Surrogate-model predictions

ML-r²SCAN+rVV10 gives a trigonal La2O2S(0001)/hexagonal MoTe2(0001) stack a work of separation of 0.4 J/m². ML-r²SCAN+rVV10 predicts that a cubic CoAl(100)/hexagonal Ti3Al(0001) stack has a work of separation of 5.7 J/m². ML-r²SCAN+rVV10 gives a hexagonal AlTi4N3(0001)/cubic Ca(110) stack a work of separation of 1.9 J/m². ML-r²SCAN+rVV10 gives an orthorhombic Sr2Ta2O7(010)/cubic LiF(100) stack a work of separation of 0.4 J/m². ML-r²SCAN+rVV10 predicts that a TiSi2(010) [Cmcm]/cubic HfRu(110) stack has a work of separation of 4 J/m². ML-r²SCAN+rVV10 gives a trigonal Co2AlSi2(01-11)/cubic Mg2Si(111) stack (remark: this method failed a lab check: work of separation) a work of separation of 1.3 J/m². ML-r²SCAN+rVV10 gives Pm-3m LiTl(100) on P63/mcm Nb5N6(10-12) a work of separation of 2 J/m². ML-r²SCAN+rVV10 predicts that Pm-3m TiIr3(111) on Pm-3m PbTiO3(100) (remark: this method failed a lab check: work of separation) has a work of separation of 1.9 J/m². ML-r²SCAN+rVV10 gives a hexagonal CdS(11-20)/GaSe(0001) [P-6m2] stack a work of separation of 0.2 J/m². ML-r²SCAN+rVV10 predicts that a trigonal SrMg2N2(0001)/hexagonal WS2(0001) stack has a work of separation of 0.5 J/m². ML-r²SCAN+rVV10 gives an InSe(0001) [P63/mmc]/SiO2(001) [I-42d] stack a work of separation of 0.4 J/m². ML-r²SCAN+rVV10 predicts that a hexagonal NbGe2(0001)/rhombohedral Bi2Te3(0001) stack (remark: this method failed a lab check: work of separation) has a work of separation of 0.9 J/m². ML-r²SCAN+rVV10 predicts that a TiSi2(001) [Fddd]/hexagonal Ru(10-11) stack has a work of separation of 5.5 J/m². ML-r²SCAN+rVV10 gives Im-3m Na(110) on I-42d CuInSe2(110) (remark: this method failed a lab check: work of separation) a work of separation of 1.2 J/m². ML-r²SCAN+rVV10 gives a rhombohedral Ni3S2(10-11)/tetragonal FePt(001) stack a work of separation of 3.5 J/m². ML-r²SCAN+rVV10 predicts that a hexagonal AuSn(0001)/tetragonal Hf5Te4(100) stack has a work of separation of 1.6 J/m². ML-r²SCAN+rVV10 gives a cubic TbTe(100)/tetragonal ZrGeO4(001) stack (remark: this method failed a lab check: work of separation) a work of separation of 1.2 J/m². ML-r²SCAN+rVV10 predicts that a tetragonal TaP(001)/hexagonal TaSi2(10-10) stack has a work of separation of 4.7 J/m². ML-r²SCAN+rVV10 gives a cubic SmRh(100)/cubic Ni(111) stack a work of separation of 3.9 J/m². ML-r²SCAN+rVV10 predicts that a tetragonal Nb5Se4(110)/tetragonal MnGa(001) stack has a work of separation of 2 J/m². ML-r²SCAN+rVV10 predicts that a hexagonal Zn(0001)/cubic GaP(111)B stack (remark: this method failed a lab check: work of separation) has a work of separation of 1.5 J/m². ML-r²SCAN+rVV10 predicts that a cubic BaSnO3(110)/cubic Cs2PtCl6(110) stack has a work of separation of 0.3 J/m². ML-r²SCAN+rVV10 predicts that an orthorhombic ZrSi2(001)/trigonal Hf2N2S(01-11) stack (remark: this method failed a lab check: work of separation) has a work of separation of 2 J/m². ML-r²SCAN+rVV10 gives a tetragonal BaO2(001)/rhombohedral NaLuS2(10-14) stack a work of separation of 1.1 J/m². ML-r²SCAN+rVV10 gives Pnma MoGe2(100) on R-3c Ga2O3(0001) (remark: this method failed a lab check: work of separation) a work of separation of 1.2 J/m². ML-r²SCAN+rVV10 gives Pm-3m PrHg(110) on P6/mmm BaAg5(11-21) a work of separation of 1.6 J/m². ML-r²SCAN+rVV10 gives a cubic TiN(100)/rhombohedral NaYS2(0001) stack (remark: this method failed a lab check: work of separation) a work of separation of 0.3 J/m². ML-r²SCAN+rVV10 gives AgMg(110) on Hf-ended HfB2(0001) (aluminium diboride structure) (remark: this method has passed no lab check, and failed one on pairs that react) a work of separation of 3 J/m². ML-r²SCAN+rVV10 predicts that a rhombohedral Bi2Se3(0001)/orthorhombic BaCu2Se2(100) stack has a work of separation of 0.5 J/m². ML-r²SCAN+rVV10 predicts that a tetragonal SrNb4O6(001)/cubic V(110) stack has a work of separation of 2.2 J/m². ML-r²SCAN+rVV10 predicts that the interface between TiN(001) and TiC(001) (remark: this method has passed no lab check, and failed one on pairs that react) has a work of separation of 1.4 J/m². ML-r²SCAN+rVV10 predicts that a hexagonal NbN(10-10)/cubic PdAs2(110) stack has a work of separation of 1.1 J/m².